Task: estimate the ML-r2SCAN result for YRh2Al2 in I4/mmm.
Answer: elastic constant C12 108 GPa

Q: What does ML-r2SCAN give for LaCu2Ga2 in I4/mmm?
A: The elastic constant C12 is 42 GPa.

Task: estimate the ML-r²SCAN+U result for CoIn(CO3)2 in P-1.
Answer: elastic constant C12 105 GPa

Task: estimate the ML-r2SCAN result for ZnTiC3O9 in P-6c2.
Answer: elastic constant C12 93 GPa

Task: estimate the ML-r2SCAN result for IrAl5 in Pmma.
Answer: elastic constant C12 77 GPa

Q: What does ML-r²SCAN+U and HSE06 give for NdFe3(LaO3)4 in R32?
A: The elastic constant C12 is 130 GPa.

Q: What does ML-r2SCAN give for SPd4As2 in R-3m?
A: The elastic constant C12 is 112 GPa.

Q: What does ML-r2SCAN give for Ti9NiPt2 in Cmcm?
A: The elastic constant C12 is 107 GPa.